{"formula": "CuNb₄Ge₂N₂O₁₂", "sg": "P-1", "case": "Cu/Nb site exchange, charge: 0", "xc": "ML-r2SCAN", "energy required to interchange two atoms on nearby lattice sites [eV]": 2.45}